# Properties predicted by machine learning for known or invented materials (not first-principles results)

ML-r2SCAN run on amorphous cobalt-niobium-boron (69 at.% Co, 10 at.% Nb and 21 at.% B) (remark: a learned potential made the glass) finished: energy of formation = 0.0 eV per atom
ML-r²SCAN+rVV10 run on amorphous Al59N41 at 2.201 g/cm³ (remark: a learned potential made the glass) finished: energy of formation = -1.3 eV per atom
ML-r²SCAN+rVV10 run on non-crystalline germanium-antimony-tellurium (8 at.% Ge, 12 at.% Sb and 80 at.% Te) (remark: a learned potential made the glass) finished: energy of formation = 0.1 eV per atom
ML-r²SCAN+rVV10 run on non-crystalline tantalum-silicon-selenium (64 at.% Ta, 13 at.% Si and 23 at.% Se) (remark: a learned potential made the glass) finished: energy of formation = -0.4 eV per atom
ML-r²SCAN+rVV10 run on amorphous Hf49Ba27Si19La5 oxynitride with 31% N (remark: a learned potential made the glass) finished: energy of formation = -2.8 eV per atom
ML-r2SCAN run on non-crystalline niobium-silicon-nitrogen (81 at.% Nb, 16 at.% Si and 3 at.% N) (remark: a learned potential made the glass) finished: energy of formation = -0.2 eV per atom
ML-r²SCAN+rVV10 run on non-crystalline Hf23.4Si8.3Al7.9O30.2N30.2 (remark: a learned potential made the glass) finished: energy of formation = -2.4 eV per atom
ML-r²SCAN+rVV10 run on non-crystalline In21.6Ge10Al3.9Zn3.1O61.4 (remark: a learned potential made the glass) finished: energy of formation = -1.9 eV per atom
ML-r²SCAN+rVV10 run on amorphous H91Al9 oxynitride with 50% N (remark: a learned potential made the glass) finished: energy of formation = -1.3 eV per atom
ML-r²SCAN+rVV10 run on amorphous Mg54Si46 oxide (remark: a learned potential made the glass) finished: energy of formation = -3.0 eV per atom
ML-r²SCAN+rVV10 run on amorphous Al87Y9Hf4 oxide (remark: a learned potential made the glass) finished: energy of formation = -3.3 eV per atom
ML-r²SCAN+rVV10 run on amorphous Sb30Te36Se30S4 (remark: a learned potential made the glass) finished: energy of formation = -0.1 eV per atom
ML-r2SCAN run on amorphous cobalt-niobium-boron (88 at.% Co, 4 at.% Nb and 8 at.% B) (remark: a learned potential made the glass) finished: energy of formation = 0.1 eV per atom
ML-r²SCAN+rVV10 run on amorphous S7W66Te27 (remark: a learned potential made the glass) finished: energy of formation = 0.2 eV per atom
ML-r²SCAN+rVV10 run on non-crystalline indium-antimony-tellurium-selenium (41 at.% In, 15 at.% Sb, 5 at.% Te and 39 at.% Se) (remark: a learned potential made the glass) finished: energy of formation = -0.4 eV per atom
ML-r²SCAN+rVV10 run on non-crystalline SiC0.459N1.243 (2.861 g/cc) (remark: a learned potential made the glass) finished: energy of formation = -0.7 eV per atom
ML-r²SCAN+rVV10 run on non-crystalline Zr14.6Pb11.8La7.5B5.5O60.6 (remark: a learned potential made the glass) finished: energy of formation = -2.9 eV per atom
ML-r²SCAN+rVV10 run on non-crystalline Zn27.7Si14.9O57.4 (remark: a learned potential made the glass) finished: energy of formation = -2.2 eV per atom
ML-r²SCAN+rVV10 run on non-crystalline IGTO (Ga:Sn:In = 64:26:10) (remark: a learned potential made the glass) finished: energy of formation = -1.9 eV per atom
ML-r²SCAN+rVV10 run on non-crystalline aluminum-germanium (54 at.% Al and 46 at.% Ge, 2.577 g/cc) (remark: a learned potential made the glass) finished: energy of formation = 0.1 eV per atom
ML-r²SCAN+rVV10 run on non-crystalline hafnium-nitrogen (79 at.% Hf and 21 at.% N, 2.402 g/cc) (remark: a learned potential made the glass) finished: energy of formation = -0.6 eV per atom
ML-r²SCAN+rVV10 run on non-crystalline Zr17.6Si10.1Ta4.9O67.5 (remark: a learned potential made the glass) finished: energy of formation = -3.3 eV per atom
ML-r²SCAN+rVV10 run on non-crystalline Ca/Al-doped SiO2 (14 cation % Ca and 9 cation % Al) (remark: a learned potential made the glass) finished: energy of formation = -3.1 eV per atom
ML-r2SCAN run on amorphous calcium-copper-titanium (65 at.% Ca, 25 at.% Cu and 10 at.% Ti) (remark: a learned potential made the glass) finished: energy of formation = 0.1 eV per atom
ML-r²SCAN+rVV10 run on non-crystalline SiC4.133N1.533 (3.157 g/cc) (remark: a learned potential made the glass) finished: energy of formation = 0.1 eV per atom
ML-r²SCAN+rVV10 run on amorphous Co89Ni11 at 2.494 g/cm³ (remark: a learned potential made the glass) finished: energy of formation = 0.2 eV per atom
ML-r²SCAN+rVV10 run on non-crystalline Si11.1Ti11.1Ta9.5O68.3 (remark: a learned potential made the glass) finished: energy of formation = -3.1 eV per atom
ML-r²SCAN+rVV10 run on non-crystalline Ta18.3Ba6Nb4.7Ti2.5O68.5 (remark: a learned potential made the glass) finished: energy of formation = -3.1 eV per atom
ML-r²SCAN+rVV10 run on amorphous B74Si26 oxynitride with 81% N (remark: a learned potential made the glass) finished: energy of formation = -1.3 eV per atom
ML-r2SCAN run on non-crystalline iron-boron-tellurium (55 at.% Fe, 35 at.% B and 10 at.% Te) (remark: a learned potential made the glass) finished: energy of formation = 0.1 eV per atom
ML-r2SCAN run on amorphous nickel-tantalum-phosphorus (80 at.% Ni, 3 at.% Ta and 17 at.% P) (remark: a learned potential made the glass) finished: energy of formation = -0.2 eV per atom
ML-r²SCAN+rVV10 run on non-crystalline Si20.5Al11.1P3.1O65.3 (remark: a learned potential made the glass) finished: energy of formation = -3.0 eV per atom